Machine-learning estimates, not calculations

| crystal | symmetry | case | functional | remark | result |
|---|---|---|---|---|---|
| hexagonal lanthanum oxide | - | pair made of a Cu-on-La substitution and an Y-on-La substitution | surrogate HSE06 | - | E_b (positive = bound) for Cu_La^-1 + Y_La^0 -> (Cu_La–Y_La)^-1 0.17 eV |
| 4H-silicon carbide | - | pair made of an Ag-on-Si substitution and a native C interstitial | surrogate HSE06 | - | E_b (positive = bound) for Ag_Si^-1 + C_i^+1 -> (Ag_Si–C_i)^0 2.82 eV |
| MgO | Fm-3m | Be on Mg's site next to interstitial Co | ML-estimated HSE06 | - | E_b (positive = bound) for Be_Mg^0 + Co_i^+2 -> (Be_Mg–Co_i)^+2 0.91 eV |
| wurtzite gallium nitride | No. 186 | pair made of an In-on-Ga substitution and an interstitial Cr atom | ML-estimated HSE06 | shallow levels aren't counted | charge-state transition level (+2/+1) referenced to the VBM 1.66 eV |
| monoclinic gallium oxide | - | pair made of a Mo-on-Ga substitution and a S-on-O substitution | estimated HSE06 | - | E_b (positive = bound) for Mo_Ga^+3 + S_O^0 -> (Mo_Ga–S_O)^+3 -0.1 eV |
| InGaZnO4 | P2/m | Mg on Zn's site next to interstitial K, an ordered alloy | estimated HSE06 | - | E_b (positive = bound) for Mg_Zn^0 + K_i^+1 -> (Mg_Zn–K_i)^+1 0.03 eV |
| cubic indium oxide | - | pair made of a Na-on-In substitution and a native O interstitial | ML-estimated HSE06 | - | E_b (positive = bound) for Na_In^-2 + O_i^+1 -> (Na_In–O_i)^-1 1.71 eV |
| zinc blende aluminum arsenide | - | migration of the Nb_Al–V_Al pair, 4- charge state | estimated r²SCAN | - | migration barrier 2.2 eV |
| tetragonal zirconia | - | interstitial In (In_i) diffusion, 1+ charge state | ML-estimated HSE06 | - | migration barrier 1.55 eV |
| C | Fd-3m | Si migration by the vacancy mechanism, diamond-cubic, on C's site, paired with a vacancy of C, charge -1 | ML-predicted r²SCAN | - | migration barrier 7.39 eV |
| zincite (zinc oxide) | - | pair made of a Ca-on-Zn substitution and a Re-on-Zn substitution | ML-HSE06 | - | E_b (positive = bound) for Ca_Zn^0 + Re_Zn^+1 -> (Ca_Zn–Re_Zn)^+1 0.1 eV |
| HfO2 | Pca21 | Cd on Hf's site next to a vacancy of O | surrogate HSE06 | - | E_b (positive = bound) for Cd_Hf^-2 + V_O^+2 -> (Cd_Hf–V_O)^0 1.72 eV |
| zinc blende cadmium telluride | - | pair made of a Ca-on-Cd substitution and an interstitial Ni atom | ML-estimated HSE06 | shallow levels aren't counted | charge-state transition level (+2/+1) referenced to the VBM 0.38 eV |
| LiTaO3 | R3c | As migration by the interstitial mechanism, rhombohedral, charge +5 | estimated HSE06 | - | migration barrier 3.37 eV |
| fluorite-type calcium fluoride | - | interstitial In (In_i) diffusion, 3+ charge state | estimated r²SCAN | - | migration barrier 2.26 eV |
| 3C-gallium phosphide | - | pair made of a Mn-on-Ga substitution and a Ga vacancy | surrogate HSE06 | shallow levels aren't counted | charge-state transition level (-2/-3) referenced to the VBM 1.14 eV |
| BeO | P63mc | W migration by the interstitial mechanism, wurtzite, charge +6 | ML-predicted r²SCAN | - | migration barrier 3.63 eV |
| diamond cubic silicon | - | pair made of an interstitial Mn atom and an interstitial Na atom | ML-predicted HSE06 | - | E_b (positive = bound) for neutral defects 0.35 eV |
| 2H-aluminum nitride | - | pair made of a Zr-on-Al substitution and an interstitial Co atom | ML-predicted HSE06 | - | E_b (positive = bound) for Zr_Al^+1 + Co_i^+2 -> (Zr_Al–Co_i)^+3 -1.03 eV |
| quartz-type germanium dioxide | - | pair made of a N-on-O substitution and a Ta-on-Ge substitution | surrogate HSE06 | shallow levels aren't counted | charge-state transition level (+1/0) under the CBM 3.4 eV |
| theta-alumina | - | pair made of a Ta-on-Al substitution and an Al vacancy | estimated HSE06 | - | E_b (positive = bound) for Ta_Al^+2 + V_Al^0 -> (Ta_Al–V_Al)^+2 0.43 eV |
| diamond-cubic germanium | No. 227 | pair made of Al on a lattice site and Zn on a lattice site | surrogate HSE06 | - | E_b (positive = bound) for Al_Ge^-1 + Zn_Ge^-2 + h⁺ -> (Al_Ge–Zn_Ge)^-2 -0.41 eV |
| zircon-type hafnium silicate | - | migration of the Cl_O–V_O pair, 1- charge state | ML-predicted r²SCAN | - | migration barrier 4.46 eV |
| α-quartz SiO2 | P3221 | Be on Si's site next to interstitial H | ML-predicted HSE06 | shallow levels aren't counted | charge-state transition level (+1/0) referenced to the VBM 0.83 eV |